These calculated values have been blurred a little, so none is exact

Within approximate HSE, the F-La pair (FO–LaHf) in o-hafnium oxide (Pca2$_1$) is found to have a binding energy E$_b$ for E$_F$ at midgap (positive = bound) of 0.16 eV. Within approximate HSE, the Li-Mn pair (LiGa–MnGa) in wurtzite gallium nitride is found to have an E$_c$ − ε(1−/2−) of 1.24 eV.